Estimated by a model fitted to DFT

ML-r2SCAN+rVV10 run on orthorhombic HfSi₂(010)/cubic HfB₁₂(100) interface finished: work of separation = 4.3 J/m²
ML-r2SCAN+rVV10 run on hexagonal NiSb(0001)/monoclinic Ni₃Sn₄(100) interface finished: work of separation = 2.87 J/m²